crystal  symmetry  system  method  remark  (0/-) defect level below the bottom of the conduction band [eV]
MgGeF6  R-3  F(i)  ML-HSE06  further charges may be stable  5.05